Estimates for ideal, clean interfaces

At the ML-r2SCAN+rVV10 level, fergusonite GdNbO₄(110) covered by tetragonal CuAl₂(101) (remark: this method failed a lab check: work of separation) shows a work per unit area to separate the interface into two free surfaces of 1.1 J/m2.

At the ML-r2SCAN+rVV10 level, cubic AcH₂(111) covered by hexagonal Zr₃Al₃C₅(0001) shows a work per unit area to separate the interface into two free surfaces of 1.53 J/m2.

At the ML-r2SCAN+rVV10 level, orthorhombic YGe₃(010) covered by hexagonal Pt₂Si₃(101̄0) shows a work per unit area to separate the interface into two free surfaces of 2.56 J/m2.

According to ML-r2SCAN+rVV10, antifluorite K₂S(110) covered by bcc W(110) (remark: this method failed a lab check: work of separation) has a work per unit area to separate the interface into two free surfaces of 1.06 J/m2.

According to ML-r2SCAN+rVV10, orthorhombic PdSi(101) covered by tetragonal Zr₂Si(101) has a work per unit area to separate the interface into two free surfaces of 3.29 J/m2.

According to ML-r2SCAN+rVV10, cubic Tl₂PtCl₆(110) covered by trigonal Sm₂O₂S(0001) has a work per unit area to separate the interface into two free surfaces of 0.37 J/m2.

According to ML-r2SCAN+rVV10, tetragonal AgTaF₆(001) covered by tetragonal Mo₅Si₃(100) (remark: this method failed a lab check: work of separation) has a work per unit area to separate the interface into two free surfaces of 1.63 J/m2.

According to ML-r2SCAN+rVV10, Pmmn Ag3Sn(001) on P42/mnm IrO2(110) has a work per unit area to separate the interface into two free surfaces of 1.83 J/m2.

According to ML-r2SCAN+rVV10, hexagonal PrBr₃(112̄0) covered by tetragonal Bi₂O₂Se(101) has a work per unit area to separate the interface into two free surfaces of 0.22 J/m2.

According to ML-r2SCAN+rVV10, cubic MgSe(100) covered by rhombohedral CuGaO₂(011̄2) has a work per unit area to separate the interface into two free surfaces of 0.65 J/m2.

At the ML-r2SCAN+rVV10 level, chalcopyrite MgGeP₂(100) covered by orthorhombic IrGe(001) (remark: this method failed a lab check: work of separation) shows a work per unit area to separate the interface into two free surfaces of 1.97 J/m2.

At the ML-r2SCAN+rVV10 level, cubic CoAl(110) covered by tetragonal ZrH₂(101) shows a work per unit area to separate the interface into two free surfaces of 2.71 J/m2.

At the ML-r2SCAN+rVV10 level, P6/mmm LaGa2(10-11) on Fd-3m LaPt2(100) shows a work per unit area to separate the interface into two free surfaces of 2.41 J/m2.

At the ML-r2SCAN+rVV10 level, orthorhombic Co₂Si(001) covered by cubic V₃Sb(100) shows a work per unit area to separate the interface into two free surfaces of 4.32 J/m2.

According to ML-r2SCAN+rVV10, tetragonal MgF₂(110) covered by cubic PbS(110) has a work per unit area to separate the interface into two free surfaces of 0.36 J/m2.

According to ML-r2SCAN+rVV10, Sr(111)/zinc blende-structured BN(110) (remark: this method failed its lab check) has a reversible work per unit area to separate the interface into two free surfaces of 1.39 J/m2.

At the ML-r2SCAN+rVV10 level, Zn(0001)/KCl(001) (remark: this method failed a lab check: a work of adhesion's change between two substrates) shows a reversible work per unit area to separate the interface into two free surfaces of 0.29 J/m2.

At the ML-r2SCAN+rVV10 level, cubic RbAu(110) covered by orthorhombic BiInO₃(010) shows a work per unit area to separate the interface into two free surfaces of 0.83 J/m2.

According to ML-r2SCAN+rVV10, orthorhombic Sr₃As₄(010) covered by orthorhombic OsP₂(001) has a work per unit area to separate the interface into two free surfaces of 1.62 J/m2.

At the ML-r2SCAN+rVV10 level, monoclinic NbSb₂(201̄) covered by hcp Os(0001) shows a work per unit area to separate the interface into two free surfaces of 2.91 J/m2.

According to ML-r2SCAN+rVV10, orthorhombic BiInO₃(100) covered by cubic GaP(100) has a work per unit area to separate the interface into two free surfaces of 1.03 J/m2.

At the ML-r2SCAN+rVV10 level, tetragonal Co₂B(110) covered by body-centered tetragonal In(110) shows a work per unit area to separate the interface into two free surfaces of 3.21 J/m2.

At the ML-r2SCAN+rVV10 level, tetragonal CuAl₂(211) covered by hexagonal SrAg₅(0001) shows a work per unit area to separate the interface into two free surfaces of 2.08 J/m2.

According to ML-r2SCAN+rVV10, Cmcm LaRh(010) on C2/m Ni3Sn4(100) has a work per unit area to separate the interface into two free surfaces of 2.16 J/m2.